# Output of a DFT surrogate for possibly hypothetical materials

Zn2HfF8 (C2/m) (at 300 K) was studied in ML-DFT (r2SCAN), where its lattice thermal conductivity without isotope scattering equals 2.60 W/(m K).